Machine-learning estimates, not calculations

A vacancy of O next to interstitial Cu in alpha-Al2O3 in R-3c was studied in ML-estimated HSE, where its binding energy (positive if they attract) (between neutral defects) equals 2.91 eV. Within ML-predicted HSE, W on Hf's site next to W on Hf's site in monoclinic HfO2 in P21/c is found to have a binding energy (positive if they attract) (W_Hf(+2) + W_Hf(+2) → W_Hf–W_Hf(+4)) of -0.59 eV. Within ML-estimated HSE, a nearest-neighbor Ge(Si)–Cl(i) pair in silicon is found to have a binding energy (positive if they attract) (Ge_Si(0) + Cl_i(+1) → Ge_Si–Cl_i(+1)) of -0.05 eV. Within ML-estimated HSE, a nearest-neighbor As(In)–Si(P) pair in indium phosphide is found to have a binding energy (positive if they attract) (between neutral defects) of 1.76 eV. A nearest-neighbor C(Al)–F(O) pair in rhombohedral lanthanum aluminate in No. 167 was studied in ML-predicted HSE, where its binding energy (positive if they attract) (C_Al(+1) + F_O(+1) → C_Al–F_O(+2)) equals 0.53 eV. Within estimated HSE, a nearest-neighbor Ca(Zr)–Mg(Zr) pair in m-zirconia is found to have a binding energy (positive if they attract) (Ca_Zr(-2) + Mg_Zr(-2) → Ca_Zr–Mg_Zr(-4)) of -0.58 eV. Within surrogate HSE, Si on Mo's site next to Ti on Mo's site in 2H-MoS2 in P63/mmc is found to have a binding energy (positive if they attract) (Si_Mo(-1) + Ti_Mo(-2) → Si_Mo–Ti_Mo(-3)) of -0.56 eV. A nearest-neighbor Li(Sc)–Li(Sc) pair in cubic scandium oxide was studied in ML-HSE, where its binding energy (positive if they attract) (Li_Sc(0) + Li_Sc(+1) → Li_Sc–Li_Sc(+1)) equals 1.26 eV. A nearest-neighbor Nb(Ge)–K(i) pair in quartz-type germanium dioxide was studied in ML-estimated HSE, where its binding energy (positive if they attract) (Nb_Ge(+1) + K_i(+1) → Nb_Ge–K_i(+2)) equals -0.48 eV. Within ML-HSE, a nearest-neighbor Mg(Ga)–Nb(Ga) pair in monoclinic gallium oxide is found to have a binding energy (positive if they attract) (Mg_Ga(-1) + Nb_Ga(+1) → Mg_Ga–Nb_Ga(0)) of 0.52 eV. Within estimated HSE, a nearest-neighbor Al(Si)–Ga(Si) pair in β-silicon nitride in No. 176 is found to have a binding energy (positive if they attract) (between neutral defects) of 0.31 eV. As on S's site next to interstitial Cu in zinc-blende ZnS in F-43m was studied in estimated HSE, where its binding energy (positive if they attract) (As_S(-1) + Cu_i(+1) → As_S–Cu_i(0)) equals 0.89 eV. Within ML-predicted HSE, a nearest-neighbor Si(Zn)–Y(Zn) pair in zinc oxide is found to have a binding energy (positive if they attract) (between neutral defects) of -0.87 eV. A nearest-neighbor B(In)–La(In) pair in bixbyite indium oxide in No. 206 was studied in ML-HSE, where its binding energy (positive if they attract) (B_In(+1) + La_In(0) → B_In–La_In(+1)) equals 0.64 eV. A nearest-neighbor Cl(As)–Li(i) pair in gallium arsenide was studied in ML-HSE, where its binding energy (positive if they attract) (Cl_As(0) + Li_i(+1) → Cl_As–Li_i(+1)) equals 0.28 eV. Within estimated HSE, Br on N's site next to In on Ga's site in wurtzite GaN in P63mc is found to have a binding energy (positive if they attract) (Br_N(0) + In_Ga(0) → Br_N–In_Ga(0)) of 0.14 eV.